| Crystal | Space group | Case | Theory | Remark | Result |
|---|---|---|---|---|---|
| (10-11)-oriented rhombohedral CdBiAs surface | R3m | - | ML-r2SCAN+rVV10 | - | surface energy 0.50 J/m2 |
| NbC(110) (rock salt type)–Mo(110) interface | - | - | ML-r2SCAN+rVV10 | this method failed a lab check | work of separation 5.06 J/m² |
| Ag(111) contact to single-layer PtSe2 | - | - | ML-r2SCAN+rVV10 with HSE06 band edges | this method failed a lab check | electron barrier 0.73 eV |
| Fm-3m NiO(100) on Fd-3m ZnGa2O4(100) | - | - | ML-r2SCAN+rVV10 with HSE06 band edges | - | valence offset (film less substrate) 2.23 eV |
| β-Al0.5In0.25Ga1.25O3/β-Al1.25In0.5Ga0.25O3 on β-Al1.25Ga0.75O3(001) | - | - | an ML model of a dielectric-dependent hybrid with spin–orbit coupling | this method failed a lab check | electron barrier from the first layer into the second 0.20 eV |
| Al0.4375Ga0.5625As/In0.875Al0.125P heterojunction, coherently strained to (001)-oriented In0.1875Al0.8125As0.5Sb0.5 | - | - | ML-HSE06 with spin–orbit coupling | this method failed a lab check | hole barrier from the first layer into the second 0.40 eV |
| tetragonal NaInB3P6 | I-42m | - | ML-r²SCAN | - | formation energy -0.21 eV/atom |
| rhombohedral YZr3Co8 | R-3m | - | ML-PBEsol | - | phonon-limited resistivity at 300 K 64 μΩ cm |
| a-C:H (79 at.% C and 21 at.% H, density 2.063 g/cm³) | - | - | ML-r2SCAN+rVV10 | a learned potential made the glass | formation energy 0.36 eV/atom |
| orthorhombic ordered Cr2Te0.5Se2.5 | Pmn21 | - | ML-r2SCAN+rVV10 | - | estimated band gap 0.00 eV |
| orthorhombic Sm3AgN | Imma | - | ML-PBEsol | - | phonon-limited resistivity at 300 K 105 μΩ cm |
| tetragonal Sc2AlAg3Au3 | P4mm | - | ML-r²SCAN | - | plasma frequency 4.35 eV |
| orthorhombic Ba2Ca2GeTe2 | Fdd2 | - | ML-r2SCAN+rVV10 | - | bulk modulus 31.9 GPa |
| rhombohedral TaSi2N4 | R3m | neutral vacancy on the N sublattice, N-rich | ML-r²SCAN | - | formation energy 3.71 eV |
| V3Pt contact to 6H-SiC(0001) | - | - | ML-r²SCAN | - | interface energy 1.79 J/m² |
| monolayer HfS2 on Ti(10-11) | - | - | ML-r2SCAN+rVV10 with HSE06 band edges | this method failed a lab check | electron barrier 0.54 eV |